crystal  space group  functional  T_D derived from the average phonon frequency [K]
ZnMgZrF6  #15  ML-r2SCAN  507